Values estimated by a neural network for possibly hypothetical materials (not first-principles results).

Compound & Space group & Theory & Remark & Result \\
\hline
BaSr$_2$Ca$_3$Te$_3$O$_3$ & C2/c & ML-r²SCAN and r²SCAN+rVV10 & - & electronic permittivity 4.95 \\
ordered Mg$_{0.2}$Zn$_{0.8}$Se & I$\bar{4}$ & ML-r²SCAN, quasi-harmonic to first order & - & mean linear thermal expansion at 300 K by r2SCAN 7.3 10⁻⁶/K \\
film of TiN(100) [Fm$\bar{3}$m] on BaCl$_2$(100) [Pnma] & - & ML-r²SCAN+rVV10 & this method failed a lab check & work of separation 0.40 J/m² \\
Be3Sb2P4 & R3m & ML-r²SCAN+rVV10 & - & formation energy -0.19 eV/atom \\